Estimates, from a fitted model

# ML-estimated thermal conductivity [W/(m K)]
SmCoSb: 2.3
PbS2 (P63/mmc): 1.5
CeNiP2: 5.3
Cu3TaTe3.78Se0.22: 2.8
Zn0.53Ba0.47F2: 1.6
Ta2S5 (No. 139): 3.4
Gd3Ag3Bi2O9: 1.4
Gd0.98Sc0.02VO4: 8